crystal, space group, case, theory, result
ZrInCoS4, P4122, temperature: 300, ML-r2SCAN, mean κ_lat at 300 K with no phonon–isotope scattering (r2SCAN phonon BTE) 2.42 W m⁻¹ K⁻¹
SnZnAg2Te4, I-4, calculated at 300 K, ML-r²SCAN+rVV10, lattice thermal conductivity κ_l in the absence of isotopic disorder 1.49 W m⁻¹ K⁻¹
Cd3Al4Mg9Ge6As8P12, I-4, calculated at 300 K, ML-r2SCAN, lattice thermal conductivity κ_l in the absence of isotopic disorder 10.1 W m⁻¹ K⁻¹
Y2La4O9, Ia-3, -, ML-r2SCAN, mean κ_lat at 300 K with no phonon–isotope scattering (r2SCAN phonon BTE) 5.1 W m⁻¹ K⁻¹
Nb3SBr7, Cm, calculated at 300 K, ML-r²SCAN+rVV10, lattice thermal conductivity κ_l in the absence of isotopic disorder 4.5 W m⁻¹ K⁻¹
Be6SiO8, Pmn21, temperature: 300, ML-r2SCAN, mean κ_lat at 300 K with no phonon–isotope scattering (r2SCAN phonon BTE) 98 W m⁻¹ K⁻¹
Si2Te, Cmcm, at 300 K, ML-r²SCAN+rVV10, lattice thermal conductivity κ_l in the absence of isotopic disorder 15.5 W m⁻¹ K⁻¹
Al2MnNiO6, P-1, calculated at 300 K, ML-r²SCAN+U, lattice thermal conductivity κ_l in the absence of isotopic disorder 20.2 W m⁻¹ K⁻¹
GaLiSi2As4, I-4, temperature: 300, ML-r2SCAN, mean κ_lat at 300 K with no phonon–isotope scattering (r2SCAN phonon BTE) 21.7 W m⁻¹ K⁻¹
CoO2, P-3m1, calculated at 300 K, ML-r²SCAN+U, lattice thermal conductivity κ_l in the absence of isotopic disorder 154 W m⁻¹ K⁻¹
ZnHgMg2S4, I-42m, -, ML-r2SCAN, mean κ_lat at 300 K with no phonon–isotope scattering (r2SCAN phonon BTE) 4.1 W m⁻¹ K⁻¹
LaPSe3S, P1, calculated at 300 K, ML-r²SCAN+rVV10, lattice thermal conductivity κ_l in the absence of isotopic disorder 1.23 W m⁻¹ K⁻¹
In2SrP2, P63/mmc, calculated at 300 K, ML-r2SCAN, lattice thermal conductivity κ_l in the absence of isotopic disorder 7.3 W m⁻¹ K⁻¹
ReSbAtCl7, I4mm, calculated at 300 K, ML-r²SCAN+rVV10, lattice thermal conductivity κ_l in the absence of isotopic disorder 0.51 W m⁻¹ K⁻¹
GdAgSi2O6, C2/c, calculated at 300 K, ML-r²SCAN+U, lattice thermal conductivity κ_l in the absence of isotopic disorder 2.29 W m⁻¹ K⁻¹
Sb3As3Ir2Ru, Pmn21, at 300 K, ML-r2SCAN, lattice thermal conductivity κ_l in the absence of isotopic disorder 15.9 W m⁻¹ K⁻¹